Estimates, from a fitted model

Columns: ML-estimated bulk modulus [GPa]; ML-estimated formation enthalpy [eV/atom]
Al₀.₄Fe₀.₆O₂H | 150 -1.9
Ir0.8Ge0.2F4 | 25 -1.7
Tm4Ni3O10 | 170 -2.8
Ni2 Pt1 Si1 (P6₃/mmc) | 220 -0.53
Pd(AuF4)F (P4/n) | 24 -1.3
K24 Si136 | 80 -0.09
Bi1 Co1 Te3 (R3̄c) | 42 -0.18
Ti3Si0.41Ge0.59C2 | 170 -0.9